Estimates for ideal, clean interfaces

crystal	theory	work of separation per unit area [J/m^2]
Fm-3m BaS(100) on P-4m2 AlInP2(001) [zincblende (100)]	estimated r2SCAN+rVV10	0.68